ZrTaMg (Fmmm) by ML-r2SCAN meta-GGA => width of the hyperbolic frequency range 0.000 eV
SrCa3Ta2Al8Os8 (R-3) by ML-r2SCAN meta-GGA => width of the hyperbolic frequency range 0.000 eV
Hf2NbPtN (P4/mmm) by ML-r2SCAN meta-GGA => width of the hyperbolic frequency range 0.000 eV
Y8In3Cu8Pt (Cmc2_1) by ML-r2SCAN meta-GGA => width of the hyperbolic frequency range 0.000 eV
Ca4Y4Cr4Pd3Pt4 (Pmmm) by ML-r2SCAN meta-GGA => width of the hyperbolic frequency range 0.000 eV
CaPdAlGe2 (I4mm) by ML-r2SCAN meta-GGA => width of the hyperbolic frequency range 0.000 eV
Mg4GaZn4 (P2/m) by ML-r2SCAN meta-GGA => width of the hyperbolic frequency range 0.000 eV
Fe3Ni12Pd (P4/mmm) by ML-r2SCAN meta-GGA => width of the hyperbolic frequency range 0.000 eV
CuAu14P (C2) by ML-r2SCAN meta-GGA => width of the hyperbolic frequency range 0.000 eV
Mg4AgAu2 (R-3m) by ML-r2SCAN meta-GGA => width of the hyperbolic frequency range 0.000 eV
Ni5TaGa6 (Cmmm) by ML-r2SCAN meta-GGA => width of the hyperbolic frequency range 0.000 eV
SrCo2Sn2 (C2/m) by ML-r2SCAN meta-GGA => width of the hyperbolic frequency range 0.000 eV
Y2Fe2Ge2C (C2/m) by ML-r2SCAN meta-GGA => width of the hyperbolic frequency range 0.000 eV
V9GaGe2 (Pmmm) by ML-r2SCAN meta-GGA => width of the hyperbolic frequency range 0.000 eV
BiYS2 (P3m1) by ML-r²SCAN+rVV10 => width of the hyperbolic frequency range 1.309 eV
CeAuSb2 (P4/nmm) by ML-r²SCAN+rVV10 => width of the hyperbolic frequency range 0.009 eV